Approximate values: calculated results with some random noise added.

Property: transition level above valence band (+1/0); system: a La substitutional on Hf next to a La substitutional on Zr in ordered Hf$_{0.5}$Zr$_{0.5}$O$_{2}$ (Pc, chemically ordered alloy) (remark: the host may rearrange around La_Hf–La_Zr(+1)); approximate r2SCAN value: about 0.84 eV.
For a system consisting of a N substitutional on C next to a P substitutional on Si in 3C-silicon carbide, the approximate HSE06 transition level above valence band (+2/0) is 2.2 eV.
The approximate HSE06 data give the transition level above valence band (+1/-1) for a Cl substitutional on O next to a La substitutional on Al in corundum (aluminum oxide) (remark: Cl_O–La_Al(-1) has rearranged away from the named sites; the host may rearrange around Cl_O–La_Al(-1)) as 8.2 eV.
For La on Hf's site next to Y on Hf's site in HfO2 (Pca21) (remark: the host may rearrange around La_Hf–Y_Hf(+1)), the transition level above valence band (+1/0) expected from approximate r2SCAN is about 0.08 eV.
Q: What is the approximate HSE06 transition level above valence band (-1/-3) for a C substitutional on Si next to a P substitutional on Si in beta-silicon nitride? A: about 3.83 eV.
Entry for La on Al's site next to Y on Al's site in α-Al2O3 (R-3c): approximate r2SCAN transition level above valence band (+2/+1) = about 0.00 eV.
According to approximate r2SCAN, the transition level above valence band (+1/-1) for a B substitutional on Si next to a N substitutional on O in zircon-type hafnium orthosilicate (remark: B_Si–N_O(+1) has rearranged away from the named sites) equals about 1.73 eV.
If approximate PBE0 is used for Si on B's site next to a vacancy of B in BN (F-43m), the resulting transition level above valence band (0/-1) is 2.45 eV.
The entry for a F substitutional on O next to a vacancy on the Y sublattice in bixbyite yttria (remark: the host may rearrange around F_O–v_Y(+1)) records the approximate PBE0 transition level above valence band (+1/-2) as 2.18 eV.
